Surrogate-model predictions

We ran surrogate HSE06 on Ca at a Si site next to a N_O substitution in quartz (SiO2) in P3221 (remark: shallow levels aren't counted) and found that its CBM-referenced depth of ε(-2/-3) is 2.05 eV.

When a Ga_Zr substitution paired with a Na_i interstitial in monoclinic ZrO2 is calculated with surrogate HSE06, the binding energy for Ga_Zr(-1) + Na_i(+1) → Ga_Zr–Na_i(0) is 0.83 eV.

We ran estimated HSE06 on a F_i interstitial beside a Mg_Hf substitution in Hf0.5Zr0.5O2 in hafnia's polar orthorhombic form, with Hf and Zr in alternate (001) planes (remark: shallow levels aren't counted) and found that its location of ε(-1/-3) above the valence band edge is 1.81 eV.

We ran ML-estimated HSE06 on the Sb-on-B substitution with the C-on-N substitution as its nearest neighbour in BN in F-43m and found that its energy released by the reaction C_N(-1) + Sb_B(+2) → C_N–Sb_B(+1) is 2.58 eV.

We ran ML-estimated HSE06 on lanthanum on the hafnium site next to a vacancy on the hafnium site in zircon-type HfSiO4 (remark: shallow levels aren't counted) and found that its location of ε(-3/-5) above the valence band edge is 2.62 eV.

We ran ML-HSE06 on a complex of Pd at a Si site and Sb at a Si site in silicon and found that its association energy for Pd_Si(0) + Sb_Si(+1) → Pd_Si–Sb_Si(+1) is 0.23 eV.

We ran ML-estimated r2SCAN on the -2 state of vacancy-assisted Se on O sites (with V_O) in MgO in Fm-3m (rock-salt) and found that its rate-limiting migration barrier is 5.26 eV.

We ran ML-HSE06 on the Cd_In-Zr_In pair in zinc-blende InP in F-43m and found that its defect-pair binding energy for Cd_In(-1) + Zr_In(+1) → Cd_In–Zr_In(0) is 0.32 eV.